Machine-learning estimates, not calculations

Formula, Functional, Remark, Separation work [J/m²]
R-3m PtCoO2(01-12) on Pa-3 PtAs2(110), ML-predicted r²SCAN+rVV10, this method failed a lab check: work of separation, 1.62
Heusler Co2FeGa(100)/cubic NbC(100) interface, ML-predicted r²SCAN+rVV10, -, 3.05
hexagonal AlB2(10-12)/cubic YSb(100) interface, ML-predicted r²SCAN+rVV10, -, 1.39
cubic LaZn(111)/C15 ZrW2(111) interface, ML-predicted r²SCAN+rVV10, -, 4
D03 LaMg3(110)/cubic LuRh2(110) interface, ML-predicted r²SCAN+rVV10, -, 3.35
orthorhombic PbCl2(100)/cubic PbSe(100) interface, ML-predicted r²SCAN+rVV10, -, 0.25
P-3m1 Ag2F(10-10) on I4/mmm In(110), ML-predicted r²SCAN+rVV10, -, 1.5
delafossite PtCoO2(0001)/cubic SrTe(100) interface, ML-predicted r²SCAN+rVV10, this method failed a lab check: work of separation, 2.32
P63/mmc Ti3Al(10-10) on I4/mmm Gd2BiO2(101), ML-predicted r²SCAN+rVV10, -, 2.65
hexagonal Dy(10-10)/WC-type MoP(10-11) interface, ML-predicted r²SCAN+rVV10, -, 3.49
cubic Ir(110)/rhombohedral TlBiTe2(10-14) interface, ML-predicted r²SCAN+rVV10, this method failed a lab check: work of separation, 2.64
cubic Mo3Ge(110)/cubic Fe(110) interface, ML-predicted r²SCAN+rVV10, -, 4.81